1. ZnSn3 in Cmce, (010) surface: ML-r2SCAN surface energy per unit area 0.42 J/m^2
2. FrMnZrF7 in Cmcm: ML-HSE06 estimated band-gap energy 5.84 eV
3. P4/nmm CaHI(001) on Pnma LaRhO3(100): ML-r2SCAN+rVV10 with HSE06 band edges valence band step from LaRhO3 to CaHI -1.52 eV
4. Pt6RhRu in P-3m1, (0001) facet: an ML model of the study of adsorption in HSE06 (starting from r2SCAN+rVV10's structures) O adsorption energy (HSE06) 1.71 eV
5. W2Mo4Ag3Rb3Se3S15 in P4/n, (120) facet: ML-r2SCAN+rVV10 surface energy per unit area 0.30 J/m^2
6. calcium ferrite (Fe2CaO4), (120) facet, from the bulk band edges: ML-HSE06 VBM depth below vacuum 6.26 eV
7. UCuNaTe3 in Cmcm: ML-HSE06 estimated band-gap energy 1.38 eV
8. amorphous SiO2/HfO2 with a mixed-oxide dipole layer (75% Ca, 25% Eu): ML-r2SCAN (remark: a learned potential made the glass; this method failed a lab check; the HfO2 is largely crystalline) Vt shift -0.768 V